Estimates, from a fitted model

Columns: ML-estimated static permittivity; ML-estimated bandgap [eV]; ML-estimated enthalpy of formation from the elements [eV/atom]; ML-estimated atomic volume [Å^3]; ML-estimated bulk modulus B [gigapascals]
RhAlO3 = 11, 2.4, -2.2, 9.33, 241
SrDy2B8O16 = 8, 6.9, -3.0, 10.31, 122
NaNbZnO4 = 13, 3.8, -2.4, 12.41, 97
europous bromide (EuBr2) = 7.9, 3.5, -2.4, 31.8, 28.8
CsSm2Co3O8 = 16, 1.1, -2.3, 12.77, 118
Sr2Mn(GeO4)2 = 11, 2.9, -2.5, 14.35, 87
cubic Co0.38Zn2.62O4 (#227) = 12, 2.4, -1.6, 10.58, 170
Ca3Dy2Cl2O5 = 13, 5.6, -3.5, 16.75, 83
gadolinium titanium niobate (GdTiNbO6) = 31, 3.8, -3.3, 12.24, 152
NbTiAlO6 = 26, 3.5, -3.2, 10.67, 194
LiMnCrS4 = 11, 1.0, -1.0, 18.23, 62
La3Fe2P2H5O15 = 13, 2.8, -2.4, 11.03, 93
CoSbO4 = 13, 1.9, -1.5, 10.45, 204
ErScO3 = 23, 5.9, -3.9, 12.17, 177
CaZrB2O6 = 12, 6.0, -3.2, 11.18, 124
CsGdSe2O6 = 9, 4.9, -2.0, 18.09, 32.8
Ba2Ti2CdO7 = 41, 3.6, -3.1, 13.88, 113
cesium trifluorozincate (CsZnF3) = 8, 7.7, -2.9, 17.15, 43.3
Cd0.6Ba0.4Cl2 = 9, 5.4, -2.0, 27.4, 27.0
orthorhombic K2GdPWO8 (#73) = 10, 4.1, -2.8, 15.75, 55
Bi0.27Y0.73VO4 = 19, 2.9, -2.8, 13.48, 127
CrNO3 = 7.4, 2.7, -1.1, 10.99, 58
Ca0.94Sr0.06MnO3 = 40, 1.5, -2.6, 10.45, 178
Sr3Ta2ZnO9 = 32, 4.5, -3.1, 12.89, 150